- KRbNaAs (P-3m1): ML-HSE06 hybrid DFT predicted direct band gap 0.78 eV
- triclinic CuSb₃H₆S₃F (P1̄, triclinic): ML-r2SCAN+rVV10 predicted direct band gap 1.15 eV
- triclinic BaBeS₂ (P1̄, triclinic): ML-HSE06 hybrid DFT predicted direct band gap 3.46 eV
- rhombohedral Zr₇In₂Ni₉O₂₆ (R3̄, rhombohedral): ML-GW (G₀W₀@r2SCAN) predicted direct band gap 3.87 eV
- monoclinic C₄H₁₆I₄Br₂O₂Sn (P2₁/c, monoclinic): ML-HSE06 hybrid DFT predicted direct band gap 2.60 eV
- C28H32CdN2O4P2W4 (P-1): ML-r2SCAN+rVV10 predicted direct band gap 2.11 eV
- rhombohedral LuAl₇Si₃Ni₃O₂₁ (R3̄, rhombohedral): ML-HSE06 hybrid DFT predicted direct band gap 5.49 eV
- orthorhombic Ba₂NpO₃N (Immm, orthorhombic): ML-HSE06 hybrid DFT predicted direct band gap 2.63 eV
- monoclinic Ba₂AcNpO₆ (P2₁/c, monoclinic): ML-HSE06 hybrid DFT predicted direct band gap 3.24 eV
- trigonal NaTlHfBr₆ (P3̄1c, trigonal): ML-r2SCAN+rVV10 predicted direct band gap 3.10 eV
- monoclinic KRb₄Nb₉Ag₄O₂₇ (Cc, monoclinic): ML-r2SCAN meta-GGA predicted direct band gap 2.06 eV
- monoclinic Ag₂Te₃O₈ (P2₁/c, monoclinic): ML-r2SCAN+U+rVV10 predicted direct band gap 2.24 eV